Properties predicted by machine learning for real and hypothetical materials (not simulated directly):

crystal  method  electron barrier [eV]
BaWO4(101) (scheelite structure) with a Cu(001) overlayer  ML-r2SCAN+rVV10 with HSE06 band edges  2.4
BN(0001) (layered boron nitride structure) with a Re(0001) overlayer  ML-r2SCAN+rVV10 with HSE06 band edges  2.8
Cu(001) on Y2SiO5(−111) (X2 oxyorthosilicate structure)  ML-r2SCAN+rVV10 with HSE06 band edges  2.9
BaO-terminated BaTiO3(001) (cubic perovskite structure) with a Pd(001) overlayer  ML-r2SCAN+rVV10 with HSE06 band edges  1.8